## Pd in P63/mmc, dilute Cr solute
ML-DFT (r2SCAN) results
heat of solution from its element: -0.61 eV

## cubic CaMg$_{2}$ in Fd-3m
ML-r2SCAN, quasi-harmonic to first order results
mean linear thermal expansion at 300 K by r2SCAN: 19.3 10⁻⁶/K